Predictions of a model fitted to DFT for real and hypothetical materials (not simulated directly)

formula & space group & functional & hole effective mass mh* [m_0] \\
\hline
thallium vanadium sulfide & P-1 & ML-r2SCAN+rVV10 & 1.31 \\
lanthanum gallium oxide (La4Ga6O15) & Ima2 & ML-r2SCAN & 7.8 \\
lithium thallium indium bromide (LiTl2InBr4) & P2/m & ML-r2SCAN+rVV10 & 0.36 \\
Rb4Tl2Si4Sn2S15 & C2/c & ML-r2SCAN+rVV10 & 4.5 \\
C16H12CdN10O6 & P-1 & ML-r2SCAN+rVV10 & 10.8 \\
Y4O4(O2)F2 & C2/m & ML-r2SCAN & 3.4 \\
Cs7O2Br3 & I4/mmm & ML-r2SCAN+rVV10 & 1.61 \\
Ca4La2W2S3O9 & P2/c & ML-r2SCAN+U & 4.3 \\
RaMgCeSbO6 & P-1 & ML-r2SCAN & 43 \\
bismuth iron oxide (BiFe3O6) & Pbcm & ML-r2SCAN+U & 2.81 \\
SrZnSSe & Cmc21 & ML-r2SCAN & 0.81 \\
C6H15BrO4 & C2 & ML-r2SCAN+rVV10 & 10.6 \\